Estimated by a model fitted to DFT

| Compound | Theory | Remark | Work of separation [J/m²] |
|---|---|---|---|
| Fe3Al (111) (Fm-3m)/ScAl3 (100) (Pm-3m) | ML-estimated r²SCAN+rVV10 | - | 3.39 |
| NbRu (111) (P4/mmm)/Li3N (11-20) (P6/mmm) | ML-estimated r²SCAN+rVV10 | this method failed a lab check: work of separation | 3.14 |